Rough figures, taken from calculations and perturbed at random.

Within approximate HSE06, the binding energy (isolated defects minus complex) for neutral pair from neutral constituents for a silicon-for-indium substitution paired with fluorine in an interstitial position in bixbyite In₂O₃ (remark: Si_In–F_i(0) is lower with its parts further apart; Si_In–F_i can rearrange into a lower defect; F_i can rearrange into a lower defect) comes to 2.04 eV.
System: an oxygen-for-nitrogen substitution paired with the nitrogen self-interstitial in wurtzite AlN (No. 186) (remark: O_N–N_i(+3) is lower with its parts further apart; the host may rearrange around O_N–N_i(+3)); functional: approximate HSE06; binding energy (isolated defects minus complex) for (O_{N}–Nᵢ)³⁺ from O_{N}⁺ + Nᵢ²⁺: -1.47 eV.
According to approximate r2SCAN with HSE06 band edges, the n-SBH for the α-FeSi₂/Si(100) contact, with B segregated at the interface (remark: this method failed its lab check) equals 0.36 eV.
Turning to C on Ga's site next to In on Ga's site in wurtzite GaN (P63mc), the approximate r²SCAN transition level ε(+/0) measured from the VBM amounts to about 2.07 eV.
Within approximate HSE06, the migration barrier in all three dimensions for Cl migration by the vacancy mechanism in SrTiO3 (I4/mcm, tetragonal, on O's site, paired with a vacancy of O, charge +3) (remark: The guest and the vacancy have formal charges of one sign, so they may repel, and be kept together only by the definition) comes to about 0.67 eV.
We report the approximate r²SCAN free energy change per solute atom on segregation from the bulk to grain boundaries for a solid solution of tellurium in tungsten at a temperature of 650 K as about -2.09 eV.
If you need the binding energy (isolated defects minus complex) for neutral pair from neutral constituents for F on N's site next to In on Ga's site in wurtzite GaN (P63mc), approximate HSE06 gives about 1.13 eV.
